# Neural-network predictions for materials that may not exist

formula; symmetry; case; functional; vacuum work function [eV]
ScIr2Ge; I4/mmm; (100) surface; ML-DFT-r2SCAN; 4.2
CFe3Mn; Pm-3m, no. 221; (100) face; ML-DFT-r2SCAN; 4.2
PdZnZr6; Pm-3, no. 200; (111) face; ML-DFT-r2SCAN; 3.4
Co2TaZr; Amm2, no. 38; (010) face; ML-DFT-r2SCAN; 4.0
Ga3Ti2; P4/m, no. 83; (100) face; ML-DFT-r2SCAN; 4.5
CaAu2BiSb; P21/m; (001) surface; ML-r2SCAN+rVV10; 4.3
Al6LaNi; Pm, no. 6; (013) face; ML-DFT-r2SCAN; 4.1
Ca3Fe3IrMn2Si3; Cmce, no. 64; (110) face; ML-DFT-r2SCAN; 3.0
NiPd3Ga4; P21/m; (001) surface; ML-DFT-r2SCAN; 4.5
CsPt4Si4; I422; (310) surface; ML-DFT-r2SCAN; 3.6
N2Re2V; P6_3/mmc, no. 194; (10-12) face; ML-DFT-r2SCAN; 4.8
AuOsSc2; Fm-3m, no. 225; (110) face; ML-r2SCAN+rVV10; 4.1
Ir2Sc2Sr; I4/mmm, no. 139; (110) face; ML-DFT-r2SCAN; 3.2
ScNbSn; P4/nmm; (001) surface; ML-DFT-r2SCAN; 3.2
LaMn2O6Sr; I-42m, no. 121; (102) face; ML-r2SCAN+rVV10; 4.4
AlNb6Ru; P4/mmm, no. 123; (310) face; ML-DFT-r2SCAN; 4.0
YAl10Ni4Bi; I4/mmm; (001) surface; ML-DFT-r2SCAN; 4.3
TiTa2C2; R-3m; (01-15) surface; ML-DFT-r2SCAN; 4.3
Co4Fe2Ge; P-1, no. 2; (011) face; ML-RPBE; 4.3
Hf2LaO3; P-3m1, no. 164; (0001) face; ML-DFT-r2SCAN; 2.9
CoFe4; I4/mmm, no. 139; (105) face; ML-DFT-r2SCAN; 4.7
BiZr; Fm-3m, no. 225; (110) face; ML-r2SCAN+rVV10; 4.0
MoHf4Ir4; I4/mmm; (301) surface; ML-DFT-r2SCAN; 4.4
Ag3PdPtSr; R-3m, no. 166; (01-12) face; ML-DFT-r2SCAN; 3.6
Ir2Zr; I4_1/amd, no. 141; (118) face; ML-DFT-r2SCAN; 4.4
Ge3TaTi4; I4/mcm, no. 140; (111) face; ML-DFT-r2SCAN; 4.1
Ir12Si7Y2; P-3, no. 147; (01-11) face; ML-DFT-r2SCAN; 4.6
AsC2V3; P6_3/mmc, no. 194; (10-13) face; ML-DFT-r2SCAN; 4.2
FeGa2; I4/mcm, no. 140; (312) face; ML-DFT-r2SCAN; 4.4
AgBa6Mg5; Cmmm, no. 65; (151) face; ML-DFT-r2SCAN; 2.6
MgTi5N6; C2/m; (10-1) surface; ML-DFT-r2SCAN; 2.7
Si2TiW; P6_3/mmc, no. 194; (11-24) face; ML-DFT-r2SCAN; 4.3